Approximate values from a learned model for possibly hypothetical materials (not first-principles results).

When amorphous SiO₂/HfO₂ with a mixed-oxide dipole layer (50% Dy, 50% Y, 3.6×10¹⁴ cations/cm²) is calculated with ML-r2SCAN (remark: a learned potential made the glass; this method failed a lab check; the HfO2 is largely crystalline), the ΔVT is -0.390 V.

We ran ML-r²SCAN+U on the (001) surface of BaZnCoF6 (space group C2/c) and found that its valence band maximum below the vacuum level is 4.62 eV.

We ran ML-r²SCAN+rVV10 on a-B₀.₃₆Mg₀.₃₃Ca₀.₂₅Zr₀.₀₆O₀.₃₈₂N₀.₅₇₂ (remark: a learned potential made the glass) and found that its ΔE_form is -1.90 eV per atom.

When Ge1 N2 Sb1 Ti4 (space group #187) is calculated with ML-r2SCAN, the estimated band gap Eg is 0.00 eV.

When As1 Cu2 Li4 P1 (space group #31) is calculated with ML-DD-r²SCANH, the estimated band gap Eg is 1.23 eV.

We ran ML-HSE06 on Br9 Ga1 Hg1 Li2 Zr1 (space group #15) and found that its ε∞ is 3.74.

When Ta₂Si(101) covered by Os(0001) is calculated with ML-r²SCAN+rVV10 (remark: this method failed a lab check), the interfacial work of separation is 5.27 J m⁻².

We ran ML-r²SCAN+rVV10 on Na1 S1 Sc1 Se1 (space group #13) (remark: without LO-TO splitting) and found that its highest optical phonon frequency at Γ is 319 cm⁻¹.